Values estimated by a neural network for materials that may not exist (not simulated directly).

Formula	Symmetry	System	Theory	Result
ordered SrZn0.5Hg1.5Sb2	No. 146	(2-1-13) facet	ML-r2SCAN	surface energy per unit area 0.36 J m⁻²
AgKO	No. 139	-	ML-HSE06	optical permittivity ε_opt 3.32
I46H26F6	No. 2	-	ML-r2SCAN+rVV10	effective mass of electrons 3.0 m_0
MoMg3O6	No. 146	-	ML-r2SCAN, quasi-harmonic to first order	mean linear thermal expansion coefficient at 300 K from r2SCAN 9.6 10⁻⁶/K